* BiGa3Mn2Pd6 in Pm, monoclinic, (012) surface: ML-r2SCAN workfunction 4.4 eV